* amorphous Co84Zr10Si6 oxide: ML-r2SCAN with HSE06's shift (remark: a learned potential made the glass; this method failed a lab check) estimated Tauc gap 3.84 eV
* Al2Au3Pd3 in P-3m1, trigonal: ML-DFT-r2SCAN estimated E_gap 0.00 eV
* RuSe2 in R3m, rhombohedral, lanthanum substituting for ruthenium, optimal growth conditions for forming the defect: ML-r2SCAN+rVV10 with HSE06 band edges (remark: further charges may be stable) defect formation enthalpy with the Fermi energy at midgap 3.65 eV
* (Ga2O3)0.357(Ta2O5)0.304(Nb2O5)0.125(SiO2)0.214 glass: ML-r2SCAN with HSE06's shift (remark: a learned potential made the glass; this method failed a lab check) estimated Tauc gap 4.63 eV
* AgCa2O6 in I222: ML-DFT-r2SCAN shear modulus G 37.0 GPa
* Co5Ga3Ta4As8 in P21, monoclinic: ML-HSEsol ε_∞ 18.5
* AgVAl5Te4S6 in R-3, rhombohedral: ML-r2SCAN+rVV10 E_form -0.80 eV atom⁻¹
* Ru2B3(10-12)/Sb2Se3(100) interface: ML-r2SCAN+rVV10 with HSE06 band edges (remark: this method failed a lab check) electron injection barrier 0.67 eV